## Cu$_3$Au(111)/BeAl$_2$O$_4$(100)
ML-r2SCAN+rVV10 with HSE06 band edges results
barrier height Φ$_{Bn}$: 5.32 eV